formula	space group	functional	electron-phonon resistivity at 300 K [micro-ohm cm]
orthorhombic Al3Ba	Pnma	ML-r²SCAN	64
tetragonal Au2Na4O	P4/nmm	ML-PBEsol	23.6
monoclinic Pt8Cu5Ga3Zr4	Pm	ML-r²SCAN	37.9
rhombohedral AlAg2Sr	R-3m	ML-r²SCAN	14.0
Sr6Sc2Te3P4Se	P3m1	ML-r²SCAN	55
monoclinic Hf2Y3N4	C2/m	ML-PBEsol	38.2
tetragonal PtSc2	I4/mcm	ML-PBEsol+SOC	123
tetragonal Ru8IrCu2Co16Zn6	I4/mmm	ML-PBEsol	36.1
hexagonal LaMg10Si4Ni5	P-6m2	ML-r²SCAN	20.7
tetragonal Be2Ni9Ge4	I-42m	ML-r²SCAN	29.0
rhombohedral Ni6In11MgY4Li	R3m	ML-r²SCAN	32.3
Hf2C	Pnnm	ML-r²SCAN	25.3
tetragonal TcTi2B2	P4/mbm	ML-r²SCAN	11.8
triclinic Zn4YLaSb2	P1	ML-r²SCAN	66
hexagonal SrB5	P6/mmm	ML-r²SCAN	14.2
Hf4Cr4GaCN6	Pm	ML-PBEsol	78